Estimated by a model fitted to DFT

{"compound": "gallium mononitride", "system": "substitutional yttrium impurity at the gallium site neighboring a vacant gallium site (Y_Ga–Va_Ga)", "method": "ML-estimated hybrid DFT (HSE06)", "remark": "shallow levels aren't counted", "transition level above valence band (-1/-2) [eV]": 1.8}
{"compound": "ferroelectric orthorhombic hafnium(IV) oxide", "system": "substitutional lutetium impurity at the hafnium site neighboring copper at an interstitial site (Lu_Hf–Cu_i)", "method": "ML-hybrid DFT (HSE06)", "remark": "shallow levels aren't counted", "transition level above valence band (+2/+1) [eV]": 0.68}